Rough figures, taken from calculations and perturbed at random

compound & system & functional & remark & migration energy along [0 1 0] [eV] \\
\hline
β-Ga2O3 & diffusion of gallium-site zirconium via gallium vacancies, q=-2 & approximate DFT (r2SCAN) & r2SCAN's barrier changed by -0.36 eV from the smaller supercell to the larger, so it may not be converged in the cell's size & 2.27 \\